Estimates, from a fitted model

# ML-estimated band gap [eV]; ML-estimated modulus of compression [GPa]; ML-estimated maximum zone-centre phonon frequency [wavenumbers]; ML-estimated Debye temperature [K]
LiSn2N3 (Cmc2_1, orthorhombic): 2.05, 108, 730, 460
RbGd2SbN2O11: 3.92, 57, 1348, 300
K1.94Rb0.06NbCuS4: 2.77, 21.2, 457, 210
W0.9Pd0.1Se2: 1.18, 51, 311, 210
Sr0.98K0.02Cu2O2: 3.34, 81, 607, 290
KIn5Te6: 0.92, 23.6, 170, 140
Mg0.75Mn0.25GeN2: 3.19, 156, 835, 590
Na1.2Y0.05Nb0.95Cl6: 2.81, 11.8, 371, 180
CoMn2SiSe4: 1.78, 52, 419, 230
Ce(GaS2)3: 2.27, 51, 410, 290
Nd0.1La1.9Ga0.33SbS5: 1.84, 53, 370, 260
CuGa0.6In0.4O2: 2.20, 169, 732, 410
La1.89Sb0.11Te3: 0.81, 55, 157, 210
Er2Fe2S6Hg: 1.25, 69, 360, 240
Sr0.07Zn0.93S: 3.43, 72, 339, 330
Zn2Al2Se5: 2.90, 47.7, 456, 250
HRhO2 (R-3m, rhombohedral): 2.08, 168, 1680, 500
MnP3: 0.35, 111, 521, 620
SrCu2(PO4)2: 2.74, 64, 1172, 410
KSiB3O7: 7.41, 55, 1421, 600
Sr3Tm2(PS4)4: 3.11, 37.7, 582, 260
BaCsHoSe3: 2.90, 33.1, 184, 180
Mg0.26Fe0.74SiN2: 2.68, 197, 967, 720
Li2GeSe3 (Cc, monoclinic): 2.22, 32.0, 396, 230
CaClO2: 4.77, 36.5, 830, 310
AsPAu: 0.84, 87, 407, 250
Ba1.812H2.5133BrF0.1047: 3.24, 29.2, 904, 230
BaRh2O4 (Pnma, orthorhombic): 1.67, 135, 622, 340
Ca0.78Cd0.22O: 4.42, 120, 417, 530
RbInTe2O6: 3.93, 38.1, 751, 250
ZnSc2S1.02Se2.98: 1.53, 72, 331, 280
Mg0.03Ga1.97O3: 5.04, 187, 769, 560